Estimated by a model fitted to DFT

We ran ML-estimated r2SCAN+rVV10 on C2/m Ni3Sn4(100) on I4/mcm Ta2Ni(101) and found that its ideal work of separation is 4 J m-2. When the interface between Ni (001) and SiO2 (100) (rutile structure) is calculated with ML-estimated r2SCAN+rVV10 (remark: this method failed a lab check: a work of adhesion's change between two substrates), the ideal work of separation is 0.75 J m-2. We ran ML-estimated r2SCAN+rVV10 on the Ti3O (10-11) (P-31c)/V2C (110) (Pbcn) interface and found that its ideal work of separation is 4.94 J m-2. We ran ML-estimated r2SCAN+rVV10 on the YGe3 (010) (Cmcm)/BaWO4 (001) (I4_1/a) interface (remark: this method failed a lab check: work of separation) and found that its ideal work of separation is 1.23 J m-2. We ran ML-estimated r2SCAN+rVV10 on the interface between V (110) and NbB (111) (CrB structure) (remark: this method has passed no lab check, and failed one on pairs that react) and found that its ideal work of separation is 5.34 J m-2. We ran ML-estimated r2SCAN+rVV10 on the TaO2 (100) (P4_2/mnm)/Co2MnAl (100) (Fm-3m) interface and found that its ideal work of separation is 2.35 J m-2. When the MgAu (111) (Pm-3m)/Ba2NF (01-12) (R-3m) interface is calculated with ML-estimated r2SCAN+rVV10 (remark: this method failed a lab check: work of separation), the ideal work of separation is 0.72 J m-2. We ran ML-estimated r2SCAN+rVV10 on the LaSe (100) (Fm-3m)/PtGe2 (110) (Pnnm) interface and found that its ideal work of separation is 1.65 J m-2.